## CaAg(010) on top of CuInS₂(110)
ML-r2SCAN+rVV10 results
remark: this method failed a lab check
work of separation (WoS): 1.6 J m-2

## Mo(110) bonded to NaF(110) (rock salt structure)
ML-r2SCAN+rVV10 with HSE06 band edges results
n-SBH: 2.5 eV

## Mn₄Zn₃BeS₈ (P1, No. 1)
ML-G0W0 with spin-orbit coupling results
estimated bandgap energy: 3.5 eV

## non-crystalline Te₀.₄₁Si₀.₃₃As₀.₂₂Sb₀.₀₄
ML-r2SCAN with HSE06's shift results
remark: a learned potential made the glass; this method failed a lab check
estimated E_g (Tauc): 1.0 eV